Values estimated by a neural network (not calculations)

At the ML-r2SCAN+rVV10 level, trigonal Al1 Br6 Li1 Rb2 in P-3m1, No. 164 shows a hole mass (along c) of 2.59 m_e.
At the ML-r2SCAN+U level, NdY3(BO3)4 in R32 shows a hole mass (along c) of 3.4 m_e.
According to ML-DFT (r2SCAN), orthorhombic S5 Sm2 Th1 in Pnma, No. 62 has a hole mass (along c) of 0.89 m_e.
According to ML-DFT (r2SCAN), orthorhombic Be1 Cd3 S4 in Pmn2<sub>1</sub>, No. 31 has a hole mass (along c) of 1.50 m_e.
According to ML-r2SCAN+rVV10, rhombohedral Ac1 Rb1 S2 in R-3m, No. 166 has a hole mass (along c) of 4.2 m_e.
At the ML-DFT (r2SCAN) level, CrZrTiO6 in P42nm shows a hole mass (along c) of 3.0 m_e.
According to ML-r2SCAN+rVV10, tetragonal Cl2 Ge12 H36 P4 W1 in I-42m, No. 121 has a hole mass (along c) of 10.5 m_e.
According to ML-r2SCAN+rVV10, Li8Nd3ScAl4Se16 in R-3m has a hole mass (along c) of 2.17 m_e.
According to ML-DFT (r2SCAN), AsGa2S4 in P4/nnc has a hole mass (along c) of 3.3 m_e.
According to ML-DFT (r2SCAN), orthorhombic Be1 Ho2 O4 in Pnma, No. 62 has a hole mass (along c) of 2.74 m_e.
According to ML-DFT (r2SCAN), orthorhombic Fr4 H16 Li4 Mg3 Zn1 in Cmcm, No. 63 has a hole mass (along c) of 1.63 m_e.
According to ML-r2SCAN+rVV10, monoclinic Cl8 Cs1 In2 Rb1 in P2<sub>1</sub>/m, No. 11 has a hole mass (along c) of 10.9 m_e.
At the ML-r2SCAN+U level, orthorhombic Co1 Na3 O12 W6 in Cmce, No. 64 shows a hole mass (along c) of 4.0 m_e.
At the ML-r2SCAN+rVV10 level, orthorhombic As3 K7 Mg4 P6 Sn3 in Ibam, No. 72 shows a hole mass (along c) of 1.80 m_e.
According to ML-r2SCAN+rVV10, monoclinic O1 Pt1 S1 in P2<sub>1</sub>/m, No. 11 has a hole mass (along c) of 1.06 m_e.
At the ML-DFT (r2SCAN) level, rhombohedral Cs2 F12 Rh3 Tl1 in R-3m, No. 166 shows a hole mass (along c) of 13.6 m_e.
At the ML-r2SCAN+rVV10 level, Ca3Zr2Cd3Se10 in P-4m2 shows a hole mass (along c) of 2.63 m_e.
According to ML-DFT (r2SCAN), orthorhombic Ag2 K1 Np1 O4 in Fmmm, No. 69 has a hole mass (along c) of 2.69 m_e.
At the ML-r2SCAN+rVV10 level, C6H16Rb2Cl4N2 in P21/c shows a hole mass (along c) of 7.6 m_e.
According to ML-DFT (r2SCAN), monoclinic Mo1 O5 Te1 in Cc, No. 9 has a hole mass (along c) of 1.36 m_e.
At the ML-r2SCAN+rVV10 level, orthorhombic Al1 Br3 H2 S1 in Pmn2<sub>1</sub>, No. 31 shows a hole mass (along c) of 3.7 m_e.
At the ML-r2SCAN+rVV10 level, orthorhombic Rb2 Te3 Ti1 in Cmcm, No. 63 shows a hole mass (along c) of 0.244 m_e.
At the ML-DFT (r2SCAN) level, Rb10Tl3Rh11F46 in R-3 shows a hole mass (along c) of 29.6 m_e.
According to ML-r2SCAN+rVV10, tetragonal Ga2 Mg1 Se4 in I-42m, No. 121 has a hole mass (along c) of 2.11 m_e.